Learned estimates of DFT results for real and hypothetical materials (not calculations)

We ran an ML model of a dielectric-dependent hybrid with spin–orbit coupling on Sr0.5Pb0.5ZrO3/LaAl0.5Lu0.5O3 on GdScO3(001) (remark: this method failed a lab check) and found that its Ec(LaAl₀.₅Lu₀.₅O₃) - Ec(Sr₀.₅Pb₀.₅ZrO₃) is 1.81 eV.
When the NaSbO₃/Ca₀.₅Sr₀.₅HfO₃ interface, coherently strained to (001)-oriented KNbO₃ is calculated with an ML model of a dielectric-dependent hybrid with spin–orbit coupling (remark: this method failed a lab check), the Ec(Sr₀.₅Ca₀.₅HfO₃) - Ec(NaSbO₃) is 3.78 eV.
We ran an ML model of a dielectric-dependent hybrid with spin–orbit coupling on the NaSbO₃/Ba₀.₅Ca₀.₅Sn₀.₇₅Ge₀.₂₅O₃ interface, coherently strained to (001)-oriented PrScO₃ (remark: this method failed a lab check) and found that its Ec(Ba₀.₅Ca₀.₅Sn₀.₇₅Ge₀.₂₅O₃) - Ec(NaSbO₃) is 0.85 eV.
We ran an ML model of a dielectric-dependent hybrid with spin–orbit coupling on the β-In₀.₅Al₁.₅O₃/β-Ga₁.₂₅Al₀.₇₅O₃ interface, coherently strained to (010)-oriented β-Al₀.₂₅Ga₁.₇₅O₃ (remark: this method failed a lab check) and found that its Ec(β-Al₀.₇₅Ga₁.₂₅O₃) - Ec(β-Al₁.₅In₀.₅O₃) is 0.01 eV.
We ran an ML model of a dielectric-dependent hybrid with spin–orbit coupling on the Ba₀.₅Pb₀.₅Zr₀.₅Sn₀.₅O₃/Sr₀.₅Ba₀.₅HfO₃ interface, coherently strained to (001)-oriented SrTiO₃ (remark: this method failed a lab check) and found that its Ec(Ba₀.₅Sr₀.₅HfO₃) - Ec(Ba₀.₅Pb₀.₅Zr₀.₅Sn₀.₅O₃) is 1.03 eV.
We ran an ML model of a dielectric-dependent hybrid with spin–orbit coupling on β-Al0.5Ga1.5O3/β-Al1.5In0.5O3 on β-Al1.5Ga0.5O3(010) (remark: this method failed a lab check) and found that its Ec(β-Al₁.₅In₀.₅O₃) - Ec(β-Al₀.₅Ga₁.₅O₃) is 0.21 eV.
When the BaTi₀.₇₅Sn₀.₂₅O₃/PbSn₀.₇₅Hf₀.₂₅O₃ interface, coherently strained to (001)-oriented CaSnO₃ is calculated with an ML model of a dielectric-dependent hybrid with spin–orbit coupling (remark: this method failed a lab check), the Ec(PbHf₀.₂₅Sn₀.₇₅O₃) - Ec(BaSn₀.₂₅Ti₀.₇₅O₃) is 0.52 eV.
We ran an ML model of a dielectric-dependent hybrid with spin–orbit coupling on the Ca₀.₅Pb₀.₅Zr₀.₇₅Ti₀.₂₅O₃/LaAlO₃ interface, coherently strained to (001)-oriented KTa₀.₂₅Nb₀.₇₅O₃ (remark: this method failed a lab check) and found that its Ec(LaAlO₃) - Ec(Ca₀.₅Pb₀.₅Zr₀.₇₅Ti₀.₂₅O₃) is 0.79 eV.
We ran an ML model of a dielectric-dependent hybrid with spin–orbit coupling on the AgNbO₃/BiGaO₃ interface, coherently strained to (001)-oriented KTaO₃ (remark: this method failed a lab check) and found that its Ec(BiGaO₃) - Ec(AgNbO₃) is 0.91 eV.
When SrZr0.5Sn0.5O3/BaSnO3 on Sr0.5Pb0.5Zr0.25Sn0.75O3(001) is calculated with an ML model of a dielectric-dependent hybrid with spin–orbit coupling (remark: this method failed a lab check), the Ec(BaSnO₃) - Ec(SrZr₀.₅Sn₀.₅O₃) is -3.46 eV.
We ran an ML model of a dielectric-dependent hybrid with spin–orbit coupling on the Ba₀.₅Pb₀.₅Ti₀.₇₅Ge₀.₂₅O₃/KTaO₃ interface, coherently strained to (001)-oriented AgTaO₃ (remark: this method failed a lab check) and found that its Ec(KTaO₃) - Ec(Ba₀.₅Pb₀.₅Ti₀.₇₅Ge₀.₂₅O₃) is 0.12 eV.
When KTa0.25Nb0.75O3/Ba0.5Sr0.5HfO3 on Ca0.5Pb0.5SnO3(001) is calculated with an ML model of a dielectric-dependent hybrid with spin–orbit coupling (remark: this method failed a lab check), the Ec(Ba₀.₅Sr₀.₅HfO₃) - Ec(KTa₀.₂₅Nb₀.₇₅O₃) is 2.61 eV.